- In on β-Ga2O3(001): ML-DFT (r2SCAN) γ_int 0.92 J m⁻²
- RuZn3/BP(110) Schottky junction: ML-DFT (r2SCAN) γ_int 1.61 J m⁻²
- Tm/β-Ga2O3(001) Schottky junction: ML-DFT (r2SCAN) γ_int -6.68 J m⁻²
- Hf2Si/BAs(001) Schottky junction: ML-DFT (r2SCAN) γ_int 1.00 J m⁻²
- ScAs/AlAs(001) Schottky junction: ML-DFT (r2SCAN) γ_int 1.06 J m⁻²
- EuSi2/Si(001) Schottky junction, with interfacial Sn: ML-DFT (r2SCAN) γ_int 1.10 J m⁻²
- Na/3C-SiC(001) Schottky junction: ML-DFT (r2SCAN) γ_int 1.79 J m⁻²
- Cu3Se2/CdTe(001) Schottky junction: ML-DFT (r2SCAN) γ_int 0.24 J m⁻²
- Pd/AlAs(110) Schottky junction: ML-DFT (r2SCAN) γ_int -1.74 J m⁻²
- ZrRh3/BAs(001) Schottky junction: ML-DFT (r2SCAN) γ_int 0.56 J m⁻²
- CuGa2/Si(110) Schottky junction: ML-DFT (r2SCAN) γ_int 0.78 J m⁻²
- Zr2Pd/InGaAs2(110) Schottky junction: ML-DFT (r2SCAN) γ_int -0.33 J m⁻²
- Cr on β-Ga2O3(001): ML-DFT (r2SCAN) γ_int 1.83 J m⁻²
- Er5Ga3/c-BN(110) Schottky junction: ML-DFT (r2SCAN) γ_int 2.32 J m⁻²
- AuIn2 on CdZnTe2(001): ML-DFT (r2SCAN) γ_int 0.49 J m⁻²
- RuSb/ZnS(110) Schottky junction: ML-DFT (r2SCAN) γ_int 1.02 J m⁻²
- Lu5Si3/GaP(001) Schottky junction: ML-DFT (r2SCAN) γ_int -0.46 J m⁻²
- Er5Si3/GaAs(110) Schottky junction: ML-DFT (r2SCAN) γ_int -0.93 J m⁻²
- Ti5Ge3/Si(110) Schottky junction: ML-DFT (r2SCAN) γ_int 0.45 J m⁻²
- Sc3CoC4/6H-SiC(0001) Schottky junction: ML-DFT (r2SCAN) γ_int 1.49 J m⁻²
- TiNi on CdZnTe2(001): ML-DFT (r2SCAN) γ_int 0.52 J m⁻²
- YSn3 on AlP(110): ML-DFT (r2SCAN) γ_int 0.44 J m⁻²
- PtSn2/3C-SiC(001) Schottky junction: ML-DFT (r2SCAN) γ_int 1.29 J m⁻²
- AuGa2/GaN(10-10) Schottky junction: ML-DFT (r2SCAN) γ_int 1.20 J m⁻²
- Sr5Si3/AlN(000-1) Schottky junction: ML-DFT (r2SCAN) γ_int 1.53 J m⁻²
- Hf3Rh5/GaAs(110) Schottky junction: ML-DFT (r2SCAN) γ_int 0.82 J m⁻²
- Co/InP(110) Schottky junction: ML-DFT (r2SCAN) γ_int 1.36 J m⁻²
- TaPd3/GaSb(001) Schottky junction: ML-DFT (r2SCAN) γ_int 0.27 J m⁻²
- Mo/AlGaN2(0001) Schottky junction: ML-DFT (r2SCAN) γ_int 1.71 J m⁻²
- NbCrN/InGaAs2(001) Schottky junction: ML-DFT (r2SCAN) γ_int 0.39 J m⁻²
- Nb3Au/diamond(001) Schottky junction: ML-DFT (r2SCAN) γ_int 3.49 J m⁻²
- Yb3Ge5/Si(001) Schottky junction: ML-DFT (r2SCAN) γ_int 0.76 J m⁻²